Learned estimates of DFT results

[ML-r2SCAN+rVV10] Al2Te2S (130) (Imm2), from the bulk band edges: E_vac − E_VBM = 6.56 eV
[ML-DFT-r2SCAN] Cu2Na2TeO6 (001) (C2/m), from the bulk band edges: E_vac − E_VBM = 3.04 eV
[ML-r2SCAN+rVV10] ZnCdSiS4 (100) (I-4), from the bulk band edges: E_vac − E_VBM = 7.27 eV
[ML-r2SCAN+U] WZrMn2O8 (010) (Cmmm), from the bulk band edges: E_vac − E_VBM = 6.82 eV
[ML-DFT-r2SCAN] Sn3Ba2O8 (10-2) (C2/m), from the bulk band edges: E_vac − E_VBM = 5.94 eV
[ML-DFT-HSE06] Al2ScN3 (310) (Cmc21), from the bulk band edges: E_vac − E_VBM = 5.51 eV
[ML-DFT-HSE06] Ba3MnThS6 (R-3c), (11-26) surface, from the bulk band edges: E_vac − E_VBM = 4.81 eV
[ML-DFT-HSE06] Au12GeO20 (110) (I23), from the bulk band edges: E_vac − E_VBM = 7.68 eV
[ML-DFT-HSE06] CaAl2O4 (P6322), (0001) surface, from the bulk band edges: E_vac − E_VBM = 7.10 eV
[ML-DFT-HSE06] AuLa2Rb3S4 (100) (P21/m), from the bulk band edges: E_vac − E_VBM = 3.18 eV
[ML-r2SCAN+rVV10] ordered SiSe1.5S0.5 (1-10) (P-1), from the bulk band edges: E_vac − E_VBM = 6.08 eV
[ML-r2SCAN+rVV10] Sr3Te2S (10-10) (P-3m1), from the bulk band edges: E_vac − E_VBM = 3.77 eV
[ML-r2SCAN+rVV10] PoTe (10-12) (P3221), from the bulk band edges: E_vac − E_VBM = 4.83 eV
[ML-DFT-HSE06] As2Se2S (Pnma), (011) surface, from the bulk band edges: E_vac − E_VBM = 5.62 eV
[ML-DFT-HSE06] IrAgCaF6 (10-12) (P-31c), from the bulk band edges: E_vac − E_VBM = 6.88 eV
[ML-DFT-HSE06] SnRbCsTe3 (112) (P-1), from the bulk band edges: E_vac − E_VBM = 4.89 eV
[ML-r2SCAN+U] NiPr2BaO5 (112) (Immm), from the bulk band edges (remark: 4f levels left out): E_vac − E_VBM = 4.81 eV
[ML-DFT-HSE06] PdAgF3 (11-23) (R-3c), from the bulk band edges: E_vac − E_VBM = 7.37 eV
[ML-DFT-HSE06] Sr2P2O7 (P-1), (010) surface, from the bulk band edges: E_vac − E_VBM = 8.22 eV
[ML-DFT-r2SCAN] NiNb2O11As2 (001) (C2/c), from the bulk band edges: E_vac − E_VBM = 7.66 eV
[ML-DFT-r2SCAN] TlBiO3 (012) (Pnma), from the bulk band edges: E_vac − E_VBM = 5.66 eV
[ML-DFT-r2SCAN] WCu2Ag2O6 (010) (C2/m), from the bulk band edges: E_vac − E_VBM = 5.59 eV
[ML-DFT-r2SCAN] NaCu2Te2O10H2 (20-1) (C2/m), from the bulk band edges: E_vac − E_VBM = 7.50 eV
[ML-DFT-HSE06] InNaRb2O3 (023) (Cmme), from the bulk band edges: E_vac − E_VBM = 4.09 eV
[ML-DFT-HSE06] V3Co2RhBr18 (C2/c), (11-1) surface, from the bulk band edges: E_vac − E_VBM = 7.40 eV
[ML-r2SCAN+U] KAsP2O7 (010) (P21/c), from the bulk band edges: E_vac − E_VBM = 7.48 eV
[ML-DFT-HSE06] KCaBe2B2O6F (11-22) (P-31c), from the bulk band edges: E_vac − E_VBM = 7.48 eV
[ML-r2SCAN+rVV10] IrY6I10 (001) (P-1), from the bulk band edges: E_vac − E_VBM = 4.08 eV
[ML-DFT-r2SCAN] AlLiSiO4 (010) (Pnma), from the bulk band edges: E_vac − E_VBM = 7.65 eV
[ML-DFT-r2SCAN] TiSrN2 (010) (Pmmn), from the bulk band edges: E_vac − E_VBM = 3.65 eV
[ML-DFT-r2SCAN] WNa3O3F3 (01-12) (R3), from the bulk band edges: E_vac − E_VBM = 6.68 eV
[ML-r2SCAN+rVV10] Nb3Bi5O15 (010) (Pnc2), from the bulk band edges: E_vac − E_VBM = 6.62 eV